Estimates from a network trained on simulations for possibly hypothetical materials (not first-principles results).

With ML-r2SCAN+D3, we obtain for amorphous Ga–As (67 at.% Ga and 33 at.% As) (remark: a learned potential made the glass) a predicted Eg (without band tails) of 1.64 eV.
Calculations on amorphous Ge–S (48 at.% Ge and 52 at.% S) with ML-r2SCAN+D3 (remark: a learned potential made the glass) yield a predicted Eg (without band tails) of 1.76 eV.
With ML-DFT (r2SCAN), we obtain for amorphous aluminum scandium silicon oxide (Sc/(Al+Sc+Si) = 0.13, Si/(Al+Sc+Si) = 0.11) (remark: a learned potential made the glass) a predicted band gap (tail states included) of 4.27 eV.
Calculations on amorphous Ga–Si–Sb–Te (21 at.% Ga, 8 at.% Si, 18 at.% Sb and 53 at.% Te) with ML-hybrid DFT (HSE06) (remark: a learned potential made the glass) yield a predicted Eg (without band tails) of 1.56 eV.